| formula | method | remark | unrelaxed work of separation [J m⁻²] |
|---|---|---|---|
| crystalline AlZr on amorphous ZrO2 with 2 O/nm² between them | ML-r2SCAN meta-GGA | a learned potential made the glass | 3.63 |